Estimates for ideal, clean interfaces

Within estimated r²SCAN+rVV10, orthorhombic Co2Si(001) on a B2 PrMg(100) substrate is found to have an ideal work of separation of 3.12 J/m2.
Pm-3m KNiF3(100) on Fm-3m Li2O(111) was studied in estimated r²SCAN+rVV10, where its ideal work of separation equals 1 J/m2.
Within estimated r²SCAN+rVV10, α-Pt2Si(112) on an orthorhombic PtF4(110) substrate (remark: this method failed a lab check: work of separation) is found to have an ideal work of separation of 1.31 J/m2.
rhombohedral NiS(02-21) on an orthorhombic GeSe(100) substrate was studied in estimated r²SCAN+rVV10 (remark: this method failed a lab check: work of separation), where its ideal work of separation equals 0.54 J/m2.
emplectite BiCuS2(001) on a cubic NaCl(100) substrate was studied in estimated r²SCAN+rVV10, where its ideal work of separation equals 0.24 J/m2.
Within estimated r²SCAN+rVV10, Pm-3m CsAu(110) on Pca21 HfO2(110) is found to have an ideal work of separation of 0.85 J/m2.
the La(111)/pseudobrookite-structured Ta3N5(110) interface was studied in estimated r²SCAN+rVV10 (remark: this method failed its lab check), where its ideal work of separation equals 2.22 J/m2.
hexagonal SrCuAs(10-10) on a TiO2(100) [P42/mnm] substrate was studied in estimated r²SCAN+rVV10, where its ideal work of separation equals 0.58 J/m2.
Within estimated r²SCAN+rVV10, the Ca(111)/CrB-structured TaB(101) interface (remark: this method has passed no lab check, and failed one on pairs that react) is found to have an ideal work of separation of 2.3 J/m2.
cubic Mo3Si(100) on an orthorhombic RuGa2(111) substrate was studied in estimated r²SCAN+rVV10 (remark: this method failed a lab check: work of separation), where its ideal work of separation equals 3.56 J/m2.
Im-3m Li(100) on P42/mnm CoGa3(001) was studied in estimated r²SCAN+rVV10, where its ideal work of separation equals 2.19 J/m2.
Within estimated r²SCAN+rVV10, the Sr(001)/anti-CdI2-structured Nb2C(01−12) interface (remark: this method has passed no lab check, and failed one on pairs that react) is found to have an ideal work of separation of 1.48 J/m2.